Estimates from a network trained on simulations for known or invented materials (not simulated directly):

formula & symmetry & case & functional & isotopically pure lattice thermal conductivity [W/(m K)] \\
\hline
ZnScFeO4 & Imma & at 300 K & ML-r²SCAN+U & 15.6 \\